Calculated results with some random noise added

wurtzite GaN, nearest-neighbor pair of Si at a Ga site and O replacing a N atom; approximate HSE06; binding energy (positive if they attract) (Fermi level at mid-gap) -0.84 eV
monoclinic HfO2, N occupying one O site with the Ba_Hf substitutional defect as its nearest neighbour; approximate HSE06 (remark: the host may rearrange around Ba_Hf–N_O(+3); the host may rearrange around Ba_Hf(0); the host may rearrange around N_O(+3)); binding energy (positive if they attract) (Ba_Hf(0) + N_O(+3) → Ba_Hf–N_O(+3)) 3.02 eV